SrBeC$_2$N$_4$ (Ccce), temperature: 300 K by ML-r2SCAN -> monoisotopic lattice thermal conductivity 4.4 W/(m·K)